Rough figures, taken from calculations and perturbed at random

Task: estimate the approximate HSE06 result for Ti on Hf's site next to a vacancy of Hf in HfSiO4 (I41/amd).
Answer: (0/2-) level relative to the valence band maximum 2.05 eV

Q: What does approximate HSE06 give for S on O's site next to a vacancy of O in beta-Ga2O3 (C2/m)?
A: The (2+/0) level relative to the valence band maximum is 3.09 eV.

Q: What does approximate HSE06 give for the Sc–Mg complex (Sc(Hf)–Mg(Hf)) in hafnium dioxide (Pca2_1)?
A: The (1-/3-) level relative to the valence band maximum is 2.02 eV.

Q: What does approximate HSE06 give for the Ta–Sc complex (Ta(Hf)–Sc(Hf)) in HZO (Pc) (an ordered alloy) (remark: some electrons of Sc_Hf–Ta_Hf(-4) may be the host's own)?
A: The (1-/4-) level relative to the valence band maximum is 5.17 eV.